ML-DFT-r2SCAN gives Ta4Ni3Pt [Pmmm] an imaginary part of the dielectric constant due to interband transitions at 1.5 eV of 30.
ML-DFT-r2SCAN gives AlPtLu [P-62m] an imaginary part of the dielectric constant due to interband transitions at 1.5 eV of 18.
ML-DFT-r2SCAN predicts that AlGaRu₂Sr [I4mm] has an imaginary part of the dielectric constant due to interband transitions at 1.5 eV of 21.
ML-DFT-r2SCAN gives Si4RhCd [F-43m] an imaginary part of the dielectric constant due to interband transitions at 1.5 eV of 20.